According to ML-hybrid DFT (HSE06), Cs<sub>2</sub>AgAs (space group Cmcm) has a predicted least direct gap of 1.7 eV. According to ML-r2SCAN+U+rVV10, C2H9BaNO7P2 (space group P-1, #2) has an elastic constant (C33) of 64 GPa.